A fitted model's guesses (not first-principles results)

Calculations on LaYScAlO6 (Pc) with ML-r2SCAN+rVV10 yield an E_f of -3.8 eV/atom. With ML-r2SCAN+rVV10 with HSE06 band edges, we obtain for Ca₂ZnN₂(001) [I4/mmm] contacted by TbAs(100) [Fm3̄m] (remark: this method failed a lab check; 4f levels left out) an electron Schottky barrier of 0.8 eV. With an ML model of a dielectric-dependent hybrid with spin–orbit coupling, we obtain for β-Al1.5Ga0.5O3/β-Ga2O3 on β-Al0.25Ga1.75O3(−201) (remark: this method failed a lab check) a conduction band step from β-Al₁.₅Ga₀.₅O₃ to β-Ga₂O₃ of -1.2 eV. Calculations on a Na interstitial defect in ordered In₀.₅Ga₀.₅N (R3m, no. 160) (at the chemical potential limit most favorable to the defect) with ML-r2SCAN with HSE06 band edges (remark: further charges may be stable) yield a defect formation enthalpy with the Fermi energy at midgap of 1.7 eV.